Machine-learning estimates, not calculations

formula & space group & system & method & remark & result \\
\hline
m-ZrO2 & - & interstitial N in the first coordination shell of Y occupying one Zr site & ML-HSE06 & shallow levels aren't counted & (+2/+1) level measured from the valence band maximum 1.21 eV \\
polar orthorhombic HfO2 & - & Al substituting for Hf next to the As_Hf substitutional defect & surrogate HSE06 & - & binding energy, neutral complex from neutral partners 3.18 eV \\
4H-SiC & - & S at a site normally held by Si in the first coordination shell of the H_i defect & ML-HSE06 & - & binding energy of the -1 complex 0.79 eV \\
zinc-blende InP & F-43m & Sc_In substitutional defect and the C-on-P substitution on neighbouring sites & ML-predicted HSE06 & shallow levels aren't counted & ε(0/-1) measured down from the conduction band edge 1.32 eV \\
θ-Al2O3 & - & complex of a Cl atom at an interstitial site and interstitial Cu & estimated HSE06 & - & neutral complex dissociation energy 3.42 eV \\
alpha-GaN & - & complex of Fe on the Ga site and a Cl atom at an interstitial site & ML-predicted HSE06 & - & complex binding energy for total charge -1 0.81 eV \\
Ga2O3 & C2/m & Se_O bound to a nearest-neighbour O vacancy [0], β-phase & ML-r2SCAN & - & migration barrier 3.66 eV \\
bixbyite In2O3 & Ia-3 & O on In's site next to Si on In's site & ML-predicted HSE06 & - & binding energy (positive if they attract) (O_In(0) + Si_In(+1) → O_In–Si_In(+1)) 1.01 eV \\
diamond cubic Si & Fd-3m & one Li atom in an interstitial position adjacent to the N interstitial & estimated HSE06 & shallow levels aren't counted & transition level above valence band (+1/0) 0.17 eV \\
diamond (C) & - & yttrium substituting for carbon next to a C_i interstitial & ML-estimated HSE06 & shallow levels aren't counted & transition level above valence band (0/-1) 3.35 eV \\
bromellite (BeO) & - & one K atom in an interstitial position adjacent to a single C interstitial & surrogate HSE06 & shallow levels aren't counted & -1/-3 charge-state transition energy above the VBM 9.41 eV \\
HfZrO4 & Pc & Mg on Hf's site next to Si on O's site, an ordered alloy & ML-estimated HSE06 & shallow levels aren't counted & energy of the +4/+2 transition above the valence band top 2.66 eV \\
wurtzite AlN & P63mc & nearest-neighbour pair of Mn occupying one Al site and Mn on the Al sublattice & ML-HSE06 & - & binding energy for E_F pinned at the valence band's top -1.53 eV \\